Machine-learning estimates, not calculations

Pd2Si (11-21) grown on rhombohedral MoS2 (0001) was studied in ML-predicted r2SCAN+rVV10 (remark: this method failed a lab check: work of separation), where its interface separation energy equals 0.65 J/m2.
hexagonal ZnS (10-10) [4H polytype] grown on Rb2PtS2 (011) was studied in ML-predicted r2SCAN+rVV10, where its interface separation energy equals 0.63 J/m2.
HoS (100) grown on Ir2P (110) was studied in ML-predicted r2SCAN+rVV10, where its interface separation energy equals 2.44 J/m2.
Ibam Ti6Ge5(010) on Fm-3m Ag(100) was studied in ML-predicted r2SCAN+rVV10, where its interface separation energy equals 2.03 J/m2.
Zr3Al3C5 (0001) grown on Y3Ge5 (001) was studied in ML-predicted r2SCAN+rVV10, where its interface separation energy equals 2.16 J/m2.
Within ML-predicted r2SCAN+rVV10, AgInS2 (110) grown on LaOF (100) is found to have an interface separation energy of 1.15 J/m2.
Within ML-predicted r2SCAN+rVV10, Fm-3m Th(100) on Pm-3n Mo3Ga(110) is found to have an interface separation energy of 3.82 J/m2.
Within ML-predicted r2SCAN+rVV10, Pb(001) on Ni2Si(100) (Co2Si structure) (remark: this method has passed no lab check, and failed one on pairs that react) is found to have a work of interfacial separation per unit area of 1.88 J/m2.
Ni3Sn4 (100) grown on HfIr3 (100) was studied in ML-predicted r2SCAN+rVV10, where its interface separation energy equals 4.09 J/m2.
Li2S (111) grown on BaZrN2 (001) was studied in ML-predicted r2SCAN+rVV10, where its interface separation energy equals 0.71 J/m2.
Within ML-predicted r2SCAN+rVV10, Cmcm HfGe2(010) on F-43m GaP(110) (remark: this method failed a lab check: work of separation) is found to have an interface separation energy of 1.87 J/m2.
Sr2SnS4 (100) grown on Ag2O3 (010) was studied in ML-predicted r2SCAN+rVV10, where its interface separation energy equals 1.36 J/m2.
Within ML-predicted r2SCAN+rVV10, I4/mmm Mn2Au(103) on Pnma Ru4Si3(001) is found to have an interface separation energy of 3.45 J/m2.
P21/m ZrS3(001) on R-3m Sb2Te3(0001) was studied in ML-predicted r2SCAN+rVV10, where its interface separation energy equals 0.28 J/m2.
CoGa (110) grown on Ta2B (001) was studied in ML-predicted r2SCAN+rVV10, where its interface separation energy equals 4.11 J/m2.
I4/mmm NbPd3(001) on I4/mmm TaNi2(112) was studied in ML-predicted r2SCAN+rVV10, where its interface separation energy equals 4.64 J/m2.
YPt3 (100) grown on BaSe (100) was studied in ML-predicted r2SCAN+rVV10 (remark: this method failed a lab check: work of separation), where its interface separation energy equals 1.39 J/m2.
Pnma NiSi(011) on I4/mmm Ba2HfS4(001) was studied in ML-predicted r2SCAN+rVV10 (remark: this method failed a lab check: work of separation), where its interface separation energy equals 1.15 J/m2.
Within ML-predicted r2SCAN+rVV10, Sn (101) grown on MoGe2 (001) is found to have an interface separation energy of 2.34 J/m2.
Fm-3m NbC(100) on Cmcm SrSn(111) was studied in ML-predicted r2SCAN+rVV10, where its interface separation energy equals 1.04 J/m2.
Pm-3m SrTl(110) on P-3m1 Ta2C(0001) was studied in ML-predicted r2SCAN+rVV10, where its interface separation energy equals 2.41 J/m2.
Within ML-predicted r2SCAN+rVV10, AuSn (10-11) grown on Mo3B2 (100) is found to have an interface separation energy of 3.04 J/m2.
Within ML-predicted r2SCAN+rVV10, Fe2B (211) grown on TiN (100) is found to have an interface separation energy of 2.26 J/m2.
I4/m Ti5Se4(100) on C2/m MgV2O6(001) was studied in ML-predicted r2SCAN+rVV10 (remark: this method failed a lab check: work of separation), where its interface separation energy equals 0.94 J/m2.